Learned estimates of DFT results for real and hypothetical materials (not first-principles results).

[ML-r2SCAN + spin-orbit coupling] AsCaClZn in P4/nmm: r2SCAN gap with the coupling = 1.16 eV
[ML-r2SCAN + spin-orbit coupling] Cl14Cu2H14I2N4 in C2/c: r2SCAN gap with the coupling = 0.96 eV